# Neural-network predictions for possibly hypothetical materials (not first-principles results)

AlAs (space group P63mc), neutral As vacancy, As-rich | ML-r²SCAN+rVV10 | formation energy: 4.72 eV
PdNi2FeN (space group P4/mmm, No. 123), neutral missing Fe atom, at the Fe-rich extreme | ML-r2SCAN | formation energy: 1.10 eV
germanium ditelluride (space group P4_2/nmc, No. 137), neutral missing Te atom, at the Te-rich extreme | ML-r²SCAN+rVV10 | formation energy: 0.87 eV
SrCuSi (space group P213), neutral Cu vacancy, Cu-rich | ML-r2SCAN | formation energy: 1.17 eV
Zn2SnSiP4 (space group I-4), neutral P vacancy, P-rich | ML-r2SCAN | formation energy: 2.54 eV
Ag2TlSbS4 (space group I-4, No. 82), neutral missing Ag atom, at the Ag-rich extreme | ML-r²SCAN+rVV10 | formation energy: 0.69 eV
C6H2N3O7Tl (space group P21/c), neutral Tl vacancy, Tl-rich | ML-r2SCAN | formation energy: 2.31 eV
Ba3Al (space group P63/mmc), neutral Ba vacancy, Ba-rich | ML-r2SCAN | formation energy: 0.84 eV
strontium cyanamide (space group R-3m, No. 166), neutral missing C atom, at the C-rich extreme | ML-r2SCAN | formation energy: 3.83 eV
YBiSe3 (space group R3m), neutral Bi vacancy, Bi-rich | ML-r²SCAN+rVV10 | formation energy: 3.12 eV
W2Bi2O9 (space group Pbcn, No. 60), neutral missing O atom, at the O-rich extreme | ML-r2SCAN | formation energy: 3.97 eV
In5Zn6Mg4Li5Te12Se8 (space group P2_1, No. 4), neutral missing Li atom, at the Li-rich extreme | ML-r²SCAN+rVV10 | formation energy: 2.68 eV
HfCuKSe3 (space group Pnma, No. 62), neutral missing Se atom, at the Se-rich extreme | ML-r²SCAN+rVV10 | formation energy: 3.14 eV
PdTa2C (space group P6_3/mmc, No. 194), neutral missing Pd atom, at the Pd-rich extreme | ML-PBEsol | formation energy: 2.14 eV
Mo12ZnNi8Li6O48 (space group P1, No. 1), neutral missing O atom, at the O-rich extreme | ML-r2SCAN | formation energy: 3.91 eV
Ba3Bi3SbPd2 (space group P4/nmm, No. 129), neutral missing Bi atom, at the Bi-rich extreme | ML-r²SCAN+rVV10 | formation energy: 0.95 eV
Ba3Sc2Cr2As2S5 (space group I4/mmm), neutral Ba vacancy, Ba-rich | ML-r2SCAN | formation energy: 4.72 eV
PdTb2BaO5 (space group P4/mbm, No. 127), neutral missing O atom, at the O-rich extreme | ML-r2SCAN | formation energy: 4.09 eV
Pt5Fe4Cr (space group P4/mmm, No. 123), neutral missing Cr atom, at the Cr-rich extreme | ML-r2SCAN | formation energy: 1.49 eV
Co5CuV2 (space group I4/mmm, No. 139), neutral missing Cu atom, at the Cu-rich extreme | ML-r2SCAN | formation energy: 1.79 eV
Pd9Cu3La2 (space group C2/c, No. 15), neutral missing Pd atom, at the Pd-rich extreme | ML-r2SCAN | formation energy: 0.94 eV
Ba4SiTe2 (space group I-42d, No. 122), neutral missing Ba atom, at the Ba-rich extreme | ML-r2SCAN | formation energy: 2.38 eV
Hf2TlN (space group P63/mmc), neutral Tl vacancy, Tl-rich | ML-r2SCAN | formation energy: 1.75 eV
In5Li3 (space group I4/mmm, No. 139), neutral missing Li atom, at the Li-rich extreme | ML-r2SCAN | formation energy: 0.71 eV